Machine-learning estimates, not calculations

compound & theory & separation work [J m-2] \\
\hline
PbF₂(110) on a SiC(100) [F-43m] substrate & estimated r2SCAN+rVV10 & 1.4 \\
NbIr(110) on a MoN(10-10) substrate & estimated r2SCAN+rVV10 & 4.97 \\
V₃B₄(001) on a NiSi(111) substrate & estimated r2SCAN+rVV10 & 4.5 \\
Pnma GeS(001) on Fm-3m NaH(100) & estimated r2SCAN+rVV10 & 0.26 \\